Estimated by a model fitted to DFT

cuprite copper(I) oxide, interstitial manganese (Mnᵢ) diffusion, +4 charge state / surrogate r2SCAN / migration barrier: 0.85 eV
GaN (gallium(III) nitride), (Se_{N} + Ca_{Ga}) complex / estimated HSE06 (remark: shallow levels aren't counted) / transition level below conduction band (+1/0): 2.89 eV